* cobalt contact to InGaP2(110): ML-r²SCAN interfacial energy σ 1.35 J/m²
* GaLi3Rb2O4 [Ibam], at T = 300 K: ML-r²SCAN isotope-pure lattice thermal conductivity (LTC) 2.71 W/(m·K)
* amorphous 84.6TiO2-9.9In2O3-5.5ZrO2 (mol%): ML-r²SCAN with HSE06's shift (remark: a learned potential made the glass; this method failed a lab check) predicted Tauc band gap 4.00 eV
* a-La0.71Zr0.18W0.11O1.149N0.404: ML-r²SCAN+rVV10 (remark: a learned potential made the glass) density 6.26 g cm⁻³
* Ra3Nb2O8 [R-3m], (01-15) surface, from the bulk band edges: ML-HSE06 E_vac − E_VBM 7.12 eV
* Pt2Ir2Pd3 [R-3m]: ML-r²SCAN bulk modulus K 255 GPa
* Al2MnF6(010) surface [Pnma]: ML-r²SCAN γ_surf 0.54 J/m²
* BeCN2 [P-1]: ML-HSE06 high-frequency dielectric constant 3.67
* 1L indium monoselenide contacted by nickel disilicide (110): ML-r²SCAN+rVV10 with HSE06 band edges (remark: this method failed a lab check) φ_Bn 0.52 eV
* In2Mg3S6 [C2/m], antisite S on the In sublattice: ML-HSE06 (remark: further charges may be stable) (0/-) thermodynamic transition level above the valence band edge 1.19 eV
* Pt2GeHfTe2(001) surface [P2_1]: ML-RPBE RPBE adsorption energy of O 0.89 eV
* a-Ge50As50: an ML model of a learned potential density 4.83 g cm⁻³
* PmGa [P-4n2]: ML-r²SCAN Drude plasma energy ħΩ_p 2.14 eV
* HfIr3 on AlP(110): ML-r²SCAN interfacial energy σ 0.66 J/m²
* sodium bromide (110) grown on Ga2AsP(001) [zincblende (100)]: ML-r²SCAN+rVV10 with HSE06 band edges VBM of NaBr relative to Ga2AsP -2.82 eV
* Pd solute in Al at 450 K: ML-r²SCAN free energy of solute segregation to grain boundaries -0.39 eV